NaCdSi (Pnma), (012) surface by ML-r2SCAN+rVV10 → specific surface energy 0.61 J/m²
orthorhombic In3Cu7Pd8 (010) surface (Cmmm, no. 65) by ML-r2SCAN+rVV10 → specific surface energy 1.71 J/m²
tetragonal AlGa5Y (111) surface (P4/mmm, no. 123) by ML-r2SCAN → specific surface energy 0.73 J/m²
orthorhombic V4GeAsN2 (011) surface (Pmma, no. 51) by ML-r2SCAN → specific surface energy 1.37 J/m²
hexagonal Tl4Ba3ScC4O12SeF3 (10-10) surface (P-6m2, no. 187) by ML-r2SCAN+rVV10 → specific surface energy 0.53 J/m²
hexagonal TiSc (10-12) surface (P-6m2, no. 187) by ML-r2SCAN → specific surface energy 1.53 J/m²
monoclinic Bi4Au4Sr3Eu (001) surface (C2/m, no. 12) by ML-r2SCAN+rVV10 → specific surface energy 0.73 J/m²
CuHg2MnS4 (I-4), (110) surface by ML-r2SCAN → specific surface energy 0.41 J/m²